{"formula": "ZnMgSe (Zn content 75%)–GeSn (Sn content 12.5%) heterointerface, (001) orientation, at the in-plane lattice constant of In0.3125Al0.6875As", "xc": "ML-HSE06 + spin-orbit coupling", "remark": "this method failed a lab check", "electron barrier from the first layer into the second [eV]": -0.40}
{"formula": "InAlAs (In content 93.75%)–In0.125Al0.875As0.6875P0.3125 heterointerface, (110) orientation, at the in-plane lattice constant of InP", "xc": "ML-HSE06 + spin-orbit coupling", "remark": "this method failed a lab check", "electron barrier from the first layer into the second [eV]": 0.67}
{"formula": "MgSeTe (Te content 25%)–Al0.1875Ga0.8125As0.5625Sb0.4375 heterointerface, (001) orientation, at the in-plane lattice constant of GaSb", "xc": "ML-HSE06 + spin-orbit coupling", "remark": "this method failed a lab check", "electron barrier from the first layer into the second [eV]": -0.66}
{"formula": "CdSTe (Te content 12.5%)–Zn0.3125Mg0.6875S0.625Se0.375 heterointerface, (110) orientation, at the in-plane lattice constant of GaP0.3125Sb0.6875", "xc": "ML-HSE06 + spin-orbit coupling", "remark": "this method failed a lab check", "electron barrier from the first layer into the second [eV]": 0.88}
{"formula": "GaAs–ZnSTe (Te content 37.5%) heterointerface, (001) orientation, at the in-plane lattice constant of Al0.1875Ga0.8125As", "xc": "ML-HSE06 + spin-orbit coupling", "remark": "this method failed a lab check", "electron barrier from the first layer into the second [eV]": 0.27}
{"formula": "GaAsP (P content 31.25%)–AlAsP (P content 43.75%) heterointerface, (001) orientation, at the in-plane lattice constant of GaP", "xc": "ML-HSE06 + spin-orbit coupling", "remark": "this method failed a lab check", "electron barrier from the first layer into the second [eV]": -0.57}
{"formula": "In0.75Ga0.25As0.875Sb0.125–AlSb heterointerface, (001) orientation, at the in-plane lattice constant of AlSb", "xc": "ML-HSE06 + spin-orbit coupling", "remark": "this method failed a lab check", "electron barrier from the first layer into the second [eV]": 1.45}
{"formula": "MgSSe (Se content 68.75%)–InGaAs (In content 68.75%) heterointerface, (001) orientation, at the in-plane lattice constant of InP", "xc": "ML-HSE06 + spin-orbit coupling", "remark": "this method failed a lab check", "electron barrier from the first layer into the second [eV]": -1.18}